According to ML-r²SCAN, BiF6Mn (F-43m, no. 216) has an electron band mass of 3 m_0.